Ca2 Sr1 Zn3 [#123]; ML-DFT (r2SCAN); plasma energy ħω_p 5.29 eV
SrMg3Ag [P21/m]; ML-DFT (r2SCAN); plasma energy ħω_p 4.40 eV
B6 Ce1 Fe1 Rh2 Sb1 [#47]; ML-DFT (r2SCAN); plasma energy ħω_p 2.18 eV
Ni1 Sr1 Zn2 [#166]; ML-DFT (r2SCAN); plasma energy ħω_p 5.19 eV
Fe1 S1 V1 [#129]; ML-DFT (r2SCAN); plasma energy ħω_p 2.45 eV
Al4 Mn5 Pt4 [#87]; ML-DFT (r2SCAN); plasma energy ħω_p 3.09 eV
Au3 B2 Ni5 [#127]; ML-DFT (r2SCAN); plasma energy ħω_p 4.00 eV
Au5 Er2 Pd5 [#12]; ML-DFT (r2SCAN); plasma energy ħω_p 4.09 eV
As4 C7 Nb3 Ta6 W3 [#156]; ML-DFT (r2SCAN); plasma energy ħω_p 3.97 eV
RuCu [Cmcm]; ML-DFT (r2SCAN); plasma energy ħω_p 4.87 eV
Sc2La3Si5 [P4/m]; ML-DFT (r2SCAN); plasma energy ħω_p 2.00 eV
S8 Si1 Ta3 [#186]; ML-DFT (r2SCAN); plasma energy ħω_p 1.91 eV
Al3 Co14 Pr2 [#166]; ML-DFT (r2SCAN); plasma energy ħω_p 3.00 eV
BaCuGa [P63/mmc]; ML-DFT (r2SCAN); plasma energy ħω_p 4.13 eV
Ag1 Cu1 La2 [#26]; ML-DFT (r2SCAN); plasma energy ħω_p 2.36 eV
Ga1 Hf2 N1 [#63]; ML-DFT (r2SCAN); plasma energy ħω_p 3.81 eV